# ML estimates (not simulated directly)

When orthorhombic ScAlN2(110) [wurtzite (10-10)]/orthorhombic MgB4(101) is calculated with ML-r2SCAN+rVV10 with HSE06 band edges, the valence band offset Ev(ScAlN2) − Ev(MgB4) is -2.87 eV.
We ran ML-r2SCAN+rVV10 with HSE06 band edges on Ruddlesden-Popper Ca3Ti2O7(100)/cubic InAs(100) and found that its valence band offset Ev(Ca3Ti2O7) − Ev(InAs) is -2.80 eV.
When hexagonal InN(11-20)/xenotime TbPO4(110) is calculated with ML-r2SCAN+rVV10 with HSE06 band edges (remark: 4f levels left out), the valence band offset Ev(InN) − Ev(TbPO4) is 2.62 eV.
We ran ML-r2SCAN+rVV10 with HSE06 band edges on hexagonal GaS(0001)/orthorhombic LaOS(201) and found that its valence band offset Ev(GaS) − Ev(LaOS) is -1.39 eV.
We ran ML-r2SCAN+rVV10 with HSE06 band edges on P-4m2 InGaP2(100) [zincblende (110)] on F-43m CdTe(110) and found that its valence band offset Ev(InGaP2) − Ev(CdTe) is 0.14 eV.
When rhombohedral Ga2O3(0001)/α-Cr2O3(0001) is calculated with ML-r2SCAN+rVV10 with HSE06 band edges, the valence band offset Ev(Ga2O3) − Ev(Cr2O3) is -1.28 eV.
We ran ML-r2SCAN+rVV10 with HSE06 band edges on rock-salt MgO(100)/monoclinic ZrSe3(001) and found that its valence band offset Ev(MgO) − Ev(ZrSe3) is -0.69 eV.
When hexagonal WSe2(0001)/orthorhombic PdP2O6(210) is calculated with ML-r2SCAN+rVV10 with HSE06 band edges, the valence band offset Ev(WSe2) − Ev(PdP2O6) is 2.05 eV.
We ran ML-r2SCAN+rVV10 with HSE06 band edges on trigonal MgCl2(0001)/orthorhombic SrCaSi(001) and found that its valence band offset Ev(MgCl2) − Ev(SrCaSi) is -6.19 eV.
When cubic NaF(100)/kesterite Cu2ZnSnS4(100) is calculated with ML-r2SCAN+rVV10 with HSE06 band edges, the valence band offset Ev(NaF) − Ev(Cu2ZnSnS4) is -1.93 eV.
We ran ML-r2SCAN+rVV10 with HSE06 band edges on X1-La2SiO5(100)/tetragonal Bi2O2Se(103) and found that its valence band offset Ev(La2SiO5) − Ev(Bi2O2Se) is -1.79 eV.
When cubic AlAs(110)/monoclinic Lu2WO6(100) is calculated with ML-r2SCAN+rVV10 with HSE06 band edges, the valence band offset Ev(AlAs) − Ev(Lu2WO6) is 3.48 eV.
When Fm-3m LiF(100) on I-4 ZnGa2Se4(100) is calculated with ML-r2SCAN+rVV10 with HSE06 band edges, the valence band offset Ev(LiF) − Ev(ZnGa2Se4) is -2.32 eV.
When rhombohedral ZnGeO3(0001)/cubic Si(100) is calculated with ML-r2SCAN+rVV10 with HSE06 band edges, the valence band offset Ev(ZnGeO3) − Ev(Si) is -3.57 eV.
When cubic CsF(110)/columbite MgNb2O6(110), coincidence cell 2 is calculated with ML-r2SCAN+rVV10 with HSE06 band edges, the valence band offset Ev(CsF) − Ev(MgNb2O6) is -0.58 eV.
We ran ML-r2SCAN+rVV10 with HSE06 band edges on Pnma BaCu2Se2(101) on P42/ncm AuI(001) and found that its valence band offset Ev(BaCu2Se2) − Ev(AuI) is 0.74 eV.